Approximate values from a learned model for real and hypothetical materials (not first-principles results)

Compound; Symmetry; Method; Result
Hf3GeO8; R-3m; ML-DFT-HSE06; high-frequency dielectric constant ε∞ 4.35
TlNdS2; R-3m; ML-r2SCANh; high-frequency dielectric constant ε∞ 6.34
Fe4Al2O9; P-3c1; ML-DFT-HSE06; high-frequency dielectric constant ε∞ 4.90
Hf8Li3RbTe3O24; Pmc21; ML-DFT-r2SCAN; electronic contribution to the dielectric constant from r2SCAN 4.05
BaP2PtO7; Pnma; ML-DFT-r2SCAN; electronic contribution to the dielectric constant from r2SCAN 3.12
SnBa6O8; Fm-3m; ML-DFT-HSE06; high-frequency dielectric constant ε∞ 3.47
Cs2B2As2O7; Imm2; ML-DFT-HSE06; high-frequency dielectric constant ε∞ 2.62
Li4SO5; C2/c; ML-DFT-HSE06; high-frequency dielectric constant ε∞ 2.38
KNaS; Pnma; ML-r2SCAN and r2SCAN+rVV10; high-frequency dielectric constant ε∞ 3.34
Na6P4O10·4H2O; P-1; ML-DFT-r2SCAN; electronic contribution to the dielectric constant from r2SCAN 2.36
Cu2CdZn2GeSe6; P21; ML-DFT-HSE06; high-frequency dielectric constant ε∞ 7.36
W3MoSe4S4; P-6m2; ML-r2SCAN and r2SCAN+rVV10; high-frequency dielectric constant ε∞ 11.7
Fr5PuO6; C2/m; ML-DFT-HSE06; high-frequency dielectric constant ε∞ 3.62
WAl2O6; Pbcn; ML-DFT-HSE06; high-frequency dielectric constant ε∞ 4.30
Rb2WS4; Pnma; ML-r2SCAN and r2SCAN+rVV10; high-frequency dielectric constant ε∞ 4.06
Ni3Sr5O8; R-3m; ML-DFT-HSE06; high-frequency dielectric constant ε∞ 3.98
Ga6Te5Se; P-62m; ML-DFT-r2SCAN; high-frequency dielectric constant ε∞ 8.2
NbVO10As2; P4/n; ML-DFT-r2SCAN; electronic contribution to the dielectric constant from r2SCAN 4.31
Ca3Zr2O7; I4/mmm; ML-DFT-r2SCAN; electronic contribution to the dielectric constant from r2SCAN 4.01
Ag3Ga2AlLa6Se15; C2/c; ML-DFT-r2SCAN; high-frequency dielectric constant ε∞ 8.1
WCoYNaO6; P21; ML-DFT-HSE06; high-frequency dielectric constant ε∞ 4.29
CsRbF2; P63/mmc; ML-DFT-r2SCAN; electronic contribution to the dielectric constant from r2SCAN 2.20
Zn3Al4Ge2Te8; R3; ML-DFT-HSE06; high-frequency dielectric constant ε∞ 8.3
Cd3Rb2Cs4H12; P41212; ML-DFT-HSE06; high-frequency dielectric constant ε∞ 3.04